* non-crystalline W–Hf–Nb–O–N (24.3 at.% W, 2.7 at.% Hf, 2.7 at.% Nb, 41.5 at.% O and 28.9 at.% N): ML-r²SCAN with HSE06's shift (remark: a learned potential made the glass; this method failed a lab check) estimated Tauc gap 3.0 eV
* non-crystalline Ta–Sc–O (18 at.% Ta, 14.8 at.% Sc and 67.2 at.% O): ML-r²SCAN with HSE06's shift (remark: a learned potential made the glass; this method failed a lab check) estimated Tauc gap 4.9 eV